These calculated values have been blurred a little, so none is exact.

Here the segregation energy from bulk Si for As substituting for Si at the interface between GaP and the Si(001) substrate (1.69×10¹⁴ atoms/cm²) is given by approximate r2SCAN meta-GGA as about -0.13 eV.
Approximate r2SCAN meta-GGA puts the bulk-to-interface segregation energy ΔE_seg (GaAs bulk reference) for Sc in place of Al or Ga at the interface of Al0.5Ga0.5As on GaAs(001) (0.78×10¹⁴ per cm²) at -0.1 eV.
According to approximate HSE06 hybrid DFT, the bulk-to-interface segregation energy ΔE_seg (Si0.5Ge0.5 bulk reference) for Bi_Ge or Bi_Si at the Si0.5Ge0.5/Ge(001) heterointerface (1.55×10¹⁴ atoms/cm²) (remark: the alloy is an ordered stand-in) equals about 0.0 eV.
In the approximate HSE06 hybrid DFT description of interstitial Li at the Si0.5Ge0.5/Si(110) interface (1.19×10¹⁴ atoms/cm²) (remark: the alloy is an ordered stand-in), the bulk-to-interface segregation energy ΔE_seg (Si0.5Ge0.5 bulk reference) is about -0.05 eV.
If approximate HSE06 hybrid DFT is used for F as an interstitial at the interface of In0.5Al0.5As on InP(001) (1.43×10¹⁴ per cm²), the resulting bulk-to-interface segregation energy ΔE_seg (InP bulk reference) is -0.8 eV.
Within approximate r2SCAN meta-GGA, the bulk-to-interface segregation energy ΔE_seg (Si0.75Ge0.25 bulk reference) for Sb_Ge or Sb_Si at the Si0.75Ge0.25/Si(001) interface (1.69×10¹⁴ atoms/cm²) (remark: the alloy is an ordered stand-in) comes to 0.0 eV.
For the segregation energy from bulk Si for In_Ge or In_Si at the Si0.75Ge0.25/Si(110) interface (1.19×10¹⁴ atoms/cm²) (remark: the alloy is an ordered stand-in), the approximate r2SCAN meta-GGA value is -0.1 eV.
According to approximate r2SCAN meta-GGA, the bulk-to-interface segregation energy ΔE_seg (InP bulk reference) for beryllium substituted for gallium or indium at the interface between In0.5Ga0.5As and the InP(001) substrate (1.43×10¹⁴ atoms/cm²) equals about -0.23 eV.
Going by approximate HSE06 hybrid DFT, the bulk-to-interface segregation energy ΔE_seg (InP bulk reference) for N in place of As or P at the interface of In0.5Al0.5As on InP(001) (1.43×10¹⁴ per cm²) should be about -0.23 eV.
Within the approximate HSE06 hybrid DFT approximation, the bulk-to-interface segregation energy ΔE_seg (GaN bulk reference) for P in place of N at the interface of AlN on GaN(0001) (2.85×10¹⁴ per cm²) takes the value about 0.00 eV.
Turning to germanium substituted for aluminum or gallium at the interface between Al0.25Ga0.75N and the GaN(0001) substrate (2.85×10¹⁴ atoms/cm²), the approximate HSE06 hybrid DFT bulk-to-interface segregation energy ΔE_seg (Al0.25Ga0.75N bulk reference) amounts to -0.01 eV.
Applied to Cu in an interfacial interstitial site of the Si-on-Si0.75Ge0.25(001) heterostructure (0.83×10¹⁴ atoms/cm²) (remark: the alloy is an ordered stand-in), approximate r2SCAN meta-GGA gives the segregation energy from bulk Si as 0.02 eV.
The table lists the approximate r2SCAN meta-GGA segregation energy from bulk Si for interstitial Cl at the Ge/Si(001) interface (0.84×10¹⁴ atoms/cm²) (remark: another sort of site lies lower) as about -0.2 eV.
Note that the approximate HSE06 hybrid DFT segregation energy from bulk Ge for interstitial Cu at the GaAs/Ge(001) interface (1.55×10¹⁴ atoms/cm²) (remark: another sort of site lies lower) is -0.13 eV.
